Estimated by a model fitted to DFT

{"compound": "P-3m1 Ta2C(01-11) on Pm-3m CsAu(110)", "method": "ML-r2SCAN+rVV10", "remark": "this method failed a lab check: work of separation", "interface separation energy [J/m2]": 1.31}
{"compound": "film of BeAl2O4(100) on Th3N4(0001)", "method": "ML-r2SCAN+rVV10", "interface separation energy [J/m2]": 2.23}
{"compound": "film of Au(111) on Sb2Se3(101)", "method": "ML-r2SCAN+rVV10", "remark": "this method failed a lab check: work of separation", "interface separation energy [J/m2]": 0.72}
{"compound": "film of WN(10-10) on YbIn(100)", "method": "ML-r2SCAN+rVV10", "interface separation energy [J/m2]": 2.23}
{"compound": "film of Cr3C2(001) on Pd(111)", "method": "ML-r2SCAN+rVV10", "interface separation energy [J/m2]": 4.48}
{"compound": "film of Zr(0001) on TaSb2(10-1)", "method": "ML-r2SCAN+rVV10", "interface separation energy [J/m2]": 2.56}
{"compound": "film of Nb5Se4(100) on Cu3TaTe4(110)", "method": "ML-r2SCAN+rVV10", "remark": "this method failed a lab check: work of separation", "interface separation energy [J/m2]": 0.45}
{"compound": "film of ZrW2(110) on Y2MoO6(010)", "method": "ML-r2SCAN+rVV10", "remark": "this method failed a lab check: work of separation", "interface separation energy [J/m2]": 2.9}
{"compound": "Fm-3m Co2FeAl(111) on Pnma MgB4(001)", "method": "ML-r2SCAN+rVV10", "remark": "this method failed a lab check: work of separation", "interface separation energy [J/m2]": 4.11}
{"compound": "film of Na(110) on In2Si2O7(010)", "method": "ML-r2SCAN+rVV10", "remark": "this method failed a lab check: work of separation", "interface separation energy [J/m2]": 2.32}
{"compound": "film of Pd4Se(001) on TiGa3(112)", "method": "ML-r2SCAN+rVV10", "interface separation energy [J/m2]": 3.7}
{"compound": "film of Ag2BaGeS4(100) on monoclinic HfO2(10-1)", "method": "ML-r2SCAN+rVV10", "interface separation energy [J/m2]": 0.54}